Machine-learning estimates for known or invented materials (not first-principles results).

We ran ML-HSE06 hybrid DFT on monoclinic C$_3$H$_6$FNO (P2$_1$/c) and found that its predicted E$_{gap}$ is 7.15 eV.
We ran ML-HSE06 hybrid DFT on monoclinic Cu$_2$NiTe$_2$ (P2$_1$/m) and found that its predicted E$_{gap}$ is 0.00 eV.
We ran ML-GW (G0W0@HSE06) on monoclinic Ga$_2$In$_4$O$_9$ (C2/m) and found that its predicted E$_{gap}$ is 3.89 eV.
When orthorhombic Rb$_5$GeP$_3$ (Pnma) is calculated with ML-HSE06 hybrid DFT, the predicted E$_{gap}$ is 1.51 eV.
We ran ML-HSE06 hybrid DFT on Cs4PtS2 (R-3m) and found that its predicted E$_{gap}$ is 2.26 eV.
We ran ML-HSE06 hybrid DFT on hexagonal LiAlO$_2$ (P$\bar{6}$m2) and found that its predicted E$_{gap}$ is 7.13 eV.
We ran an ML model of an optimally tuned hybrid with spin-orbit coupling on monoclinic KMgMoReO$_8$ (P2/c) and found that its predicted E$_{gap}$ is 5.35 eV.
When Zn2AlPO2 (Cmc21) is calculated with ML-DD-RSH-CAM with spin-orbit coupling, the predicted E$_{gap}$ is 3.21 eV.
We ran ML-HSE06 hybrid DFT on orthorhombic AuAsS (Pnma) and found that its predicted E$_{gap}$ is 0.23 eV.
We ran an ML model of an optimally tuned hybrid with spin-orbit coupling on triclinic MnAs$_3$I$_2$O$_{12}$ (P$\bar{1}$) and found that its predicted E$_{gap}$ is 3.96 eV.
We ran ML-HSE06 hybrid DFT on orthorhombic HgBiAs (Aem2) and found that its predicted E$_{gap}$ is 0.00 eV.
We ran ML-HSE06 hybrid DFT on cubic NbRhGe (F$\bar{4}$3m) and found that its predicted E$_{gap}$ is 1.13 eV.
When orthorhombic Li$_{18}$Ta$_{17}$ReO$_{36}$ (Amm2) is calculated with ML-HSE06 hybrid DFT, the predicted E$_{gap}$ is 1.87 eV.
When monoclinic C$_{15}$H$_{14}$FN$_2$S$_3$Pd (Pc) is calculated with ML-HSE06 hybrid DFT, the predicted E$_{gap}$ is 2.17 eV.
We ran ML-HSE06 hybrid DFT on NaSrP (R3m) and found that its predicted E$_{gap}$ is 1.86 eV.
When monoclinic Fe$_2$PdO$_4$ (P2$_1$/c) is calculated with ML-HSE06 hybrid DFT, the predicted E$_{gap}$ is 2.40 eV.
When monoclinic La$_2$(SeO$_3$)$_2$(SeO$_4$) (C2/c) is calculated with ML-HSEsol, the predicted E$_{gap}$ is 5.64 eV.
When triclinic Al$_4$Zr$_3$O$_{12}$ (P1) is calculated with ML-GW (G0W0@r²SCAN), the predicted E$_{gap}$ is 6.63 eV.
When triclinic CoNi$_2$WO$_6$ (P1) is calculated with ML-HSE06 hybrid DFT, the predicted E$_{gap}$ is 3.06 eV.
We ran ML-HSE06 hybrid DFT on triclinic AsSeS (P$\bar{1}$) and found that its predicted E$_{gap}$ is 1.47 eV.
We ran ML-HSE06 hybrid DFT on Gd3GaN (Pm-3m) and found that its predicted E$_{gap}$ is 0.00 eV.
When LaTiO3 (R-3c) is calculated with ML-HSE06 hybrid DFT, the predicted E$_{gap}$ is 1.78 eV.
When tetragonal RbWOBr$_4$ (P4bm) is calculated with ML-HSE06 hybrid DFT, the predicted E$_{gap}$ is 1.87 eV.
When LiNa2AsS4 (Pm) is calculated with ML-HSE06 hybrid DFT, the predicted E$_{gap}$ is 2.48 eV.
When tetragonal Cs$_2$Si$_2$S$_3$ (I4/mcm) is calculated with ML-HSE06 hybrid DFT, the predicted E$_{gap}$ is 2.55 eV.
When Cs3Bi3MoW2Se15 (Pmna) is calculated with ML-GW (G0W0@r²SCAN), the predicted E$_{gap}$ is 1.54 eV.
When Ga8Sb2As3P3 (P1) is calculated with ML-HSE06 hybrid DFT, the predicted E$_{gap}$ is 1.45 eV.
We ran ML-HSE06 hybrid DFT on V5Mn6Si (Cmmm) and found that its predicted E$_{gap}$ is 0.00 eV.
When tetragonal LaY$_2$Rh$_3$F$_{18}$ (I4$_1$/acd) is calculated with ML-DD-r²SCANH, the predicted E$_{gap}$ is 5.87 eV.
We ran ML-HSE06+D3 on orthorhombic K$_2$Mg$_2$SeS (Pmma) and found that its predicted E$_{gap}$ is 0.00 eV.
We ran ML-HSE06 hybrid DFT on tetragonal Y$_7$Cr$_{15}$Bi$_7$BrO$_{43}$ (I$\bar{4}$m2) and found that its predicted E$_{gap}$ is 2.84 eV.
When monoclinic GdInO$_3$ (P2$_1$) is calculated with ML-HSE06 hybrid DFT, the predicted E$_{gap}$ is 3.74 eV.